Note: every value here is a machine-learned estimate of the named method's result; none was calculated or measured. Some random noise has been added.

The work of separation (relaxed, with the impurity staying on whichever surface gives the lower energy) that ML-DFT (r2SCAN) assigns to a layer of indium(101) on a substrate of niobium disilicide (0001) with O impurities at 6.3e14 cm⁻² sandwiched between them (remark: not checked against measurements) is 0.75 J/m^2.
Question: For nickel(111) on β-gallia-type alumina(100) with a sheet density of 6.1e14 N atoms per cm² between them (remark: not checked against measurements), what is the relaxed work of adhesion in ML-DFT (r2SCAN)? Answer: 0.1 J/m^2.
[ML-DFT (r2SCAN)] The dopant segregation energy (best interface site relative to the semiconductor interior, negative if the interface is preferred) for the cobalt/silicon(100) heterointerface hosting Cl at an interstitial site (remark: an idealized interface) is -3.3 eV.
Within the ML-DFT (r2SCAN) approximation, the segregation energy (minimum dopant energy over interface sites minus its energy within the semiconductor) for the Se-on-Ge substitution at the a-TiZrO4/germanium(100) interface (remark: an idealized interface; a learned potential made the glass) takes the value about -1.8 eV.
Result for cerium(111) bonded to C54-type titanium disilicide (111) with S at an areal density of 8.2 nm^-2 in between (remark: this method has passed no lab check, and failed one on pairs that react), ML-r²SCAN+rVV10 level, relaxed separation energy per unit area: about 1.93 J/m^2.
For one Na atom in an interstitial position located at the silicon(100)/ScGa2 boundary (remark: an idealized interface), the energy of segregation (dopant at the optimal interface site minus dopant in the semiconductor) at the ML-DFT (r2SCAN) level of theory is -0.25 eV.
For an interstitial Al atom added to a cluster of four Sn substituted next to a vacancy in diamond cubic Si, ML-hybrid DFT (HSE06) gives the interstitial binding energy (relative to the existing neutral cluster and a distant neutral interstitial, positive if bound) as about 2.5 eV.
At the ML-hybrid DFT (HSE06) level, the E$_b$ (positive if bound) for neutral pair from neutral constituents for the $\mathrm{Hf_{Si}}$–$\mathrm{Mo_{Si}}$ complex in diamond cubic Si (Fd$\bar{3}$m, no. 227) is 2.2 eV.
With exchange and correlation described by ML-DFT (r2SCAN), the work of separation (relaxed separated slabs minus the joined interface, per unit area, with the impurity on its preferred side) for an interface holding 1.38 ML of Mn between antimony(0001) and Si-terminated pentatungsten trisilicide (110) (remark: not checked against measurements) is 2.3 J/m^2.
If ML-r²SCAN+rVV10 is used for an interface holding Ti at an areal density of 10.1 nm^-2 between antimony(0001) and dinickel silicide (100) (remark: this method has passed no lab check, and failed one on pairs that react), the resulting relaxed work of adhesion is 2.5 J/m^2.
